Estimates for ideal, clean interfaces

| Crystal | Theory | Remark | Ideal work of separation [J/m²] |
|---|---|---|---|
| Sc(0001)/Mo-terminated MoB2(0001) interface | surrogate r2SCAN+rVV10 | this method has passed no lab check, and failed one on pairs that react | 3.68 |
| NiTe2(0001) (P-3m1)/Ca3PN(100) (Pm-3m) stack | surrogate r2SCAN+rVV10 | this method failed a lab check: work of separation | 1.07 |
| NiSi2(111) (Fm-3m)/NbIr(110) (P4/mmm) stack | surrogate r2SCAN+rVV10 | - | 3.87 |
| Pm-3m Sc3InN(100) on P4132 Nb3Al2C(100) | surrogate r2SCAN+rVV10 | - | 3.33 |
| ZrGe2(010) (Cmcm)/ZnS(100) (F-43m) stack | surrogate r2SCAN+rVV10 | this method failed a lab check: work of separation | 1.8 |
| InGaO3(10-10) (P6_3/mmc)/KErS2(0001) (R-3m) stack | surrogate r2SCAN+rVV10 | - | 0.52 |
| Hf3AlN(001) (Cmcm)/RbNdSe2(10-14) (R-3m) stack | surrogate r2SCAN+rVV10 | this method failed a lab check: work of separation | 1.2 |
| MgAg(110) (Pm-3m)/Lu(10-11) (P6_3/mmc) stack | surrogate r2SCAN+rVV10 | - | 2.22 |